Machine-learning estimates, not calculations

1. CuPd(110)/X2 oxyorthosilicate-type Y2SiO5(−111) stack: estimated r2SCAN+rVV10 (remark: this method failed a lab check: a work of adhesion's change between two substrates) work of separation 1.12 J/m^2
2. Fm-3m ThGe(100) on Pa-3 RuTe2(100): estimated r2SCAN+rVV10 (remark: this method failed a lab check: work of separation) work of separation 1.23 J/m^2
3. P63/mcm Hf5Si3(0001) on F-43m GaAs(111)A: estimated r2SCAN+rVV10 (remark: this method failed a lab check: work of separation) work of separation 2.98 J/m^2
4. Mg2NF(101)/RbDyO2(10-11): estimated r2SCAN+rVV10 work of separation 0.8 J/m^2
5. As(0001)/Nb3Te(111): estimated r2SCAN+rVV10 work of separation 2.73 J/m^2
6. Ru7B3(10-10)/BaSi2O5(100): estimated r2SCAN+rVV10 (remark: this method failed a lab check: work of separation) work of separation 1.31 J/m^2
7. BaWO4(001)/Sr2Sn(001): estimated r2SCAN+rVV10 work of separation 0.71 J/m^2
8. ScPt3(100)/Sc2Te3(001): estimated r2SCAN+rVV10 (remark: this method failed a lab check: work of separation) work of separation 1.79 J/m^2
9. LiGa(111)/Yb(111): estimated r2SCAN+rVV10 work of separation 1.25 J/m^2
10. GaO2H(100)/CdTe(100): estimated r2SCAN+rVV10 work of separation 0.44 J/m^2
11. TmAu(110)/c-BN(100): estimated r2SCAN+rVV10 (remark: this method failed a lab check: work of separation) work of separation 2.63 J/m^2
12. CoSi(111)/CoPt(101): estimated r2SCAN+rVV10 work of separation 3.44 J/m^2
13. Cu(111)/ZrGe(010): estimated r2SCAN+rVV10 work of separation 2.79 J/m^2
14. ZrB12(100)/cubic ZnS(100): estimated r2SCAN+rVV10 (remark: this method failed a lab check: work of separation) work of separation 1.79 J/m^2
15. P-3m1 Ge2As2Te5(0001) on R-3c Al2O3(0001): estimated r2SCAN+rVV10 work of separation 0.48 J/m^2
16. Pm-3m YPt3(100) on Fd-3m Ge(110): estimated r2SCAN+rVV10 (remark: this method failed a lab check: work of separation) work of separation 3.83 J/m^2
17. Fd-3m YRh2(110) on Fm-3m TaC(100): estimated r2SCAN+rVV10 work of separation 2.98 J/m^2
18. Pm-3m TiIr3(111) on Pnma LaRhO3(110): estimated r2SCAN+rVV10 (remark: this method failed a lab check: work of separation) work of separation 2.92 J/m^2
19. SnSe(010) [Cmcm]/MgCl2(0001): estimated r2SCAN+rVV10 work of separation 0.24 J/m^2
20. RhSi(110)/HfGeO4(001): estimated r2SCAN+rVV10 (remark: this method failed a lab check: work of separation) work of separation 0.79 J/m^2
21. PdGa(111)/HfTe2(0001): estimated r2SCAN+rVV10 work of separation 1.15 J/m^2
22. Fm-3m Cu(111) on Fd-3m C(110): estimated r2SCAN+rVV10 (remark: this method failed a lab check: work of separation) work of separation 3.27 J/m^2
23. FePt(100)/CaCrO4(100): estimated r2SCAN+rVV10 (remark: this method failed a lab check: work of separation) work of separation 1.85 J/m^2
24. CoAl(110)/MnP-type NiGe(011) stack: estimated r2SCAN+rVV10 (remark: this method has passed no lab check, and failed one on pairs that react) work of separation 2.65 J/m^2
25. Im-3m Cr(111) on R-3m PdCoO2(01-12): estimated r2SCAN+rVV10 work of separation 3.42 J/m^2
26. PdP2O6(010)/BaZrN2(001): estimated r2SCAN+rVV10 work of separation 1.18 J/m^2
27. Cmcm CrB(111) on P42/mnm CrO2(101): estimated r2SCAN+rVV10 work of separation 3.01 J/m^2
28. Nb3Se4(10-10)/AlF3(11-20): estimated r2SCAN+rVV10 (remark: this method failed a lab check: work of separation) work of separation 0.76 J/m^2
29. CuMnAs(001)/Nb3Sn(111): estimated r2SCAN+rVV10 work of separation 3.45 J/m^2
30. Pm-3m VRh3(110) on I-42d ZnGeP2(110): estimated r2SCAN+rVV10 (remark: this method failed a lab check: work of separation) work of separation 3.69 J/m^2
31. In(101)/fluorite-type CoSi2(111) stack: estimated r2SCAN+rVV10 (remark: this method has passed no lab check, and failed one on pairs that react) work of separation 1.83 J/m^2
32. HoRh(111)/Li3Sb(111): estimated r2SCAN+rVV10 (remark: this method failed a lab check: work of separation) work of separation 1.86 J/m^2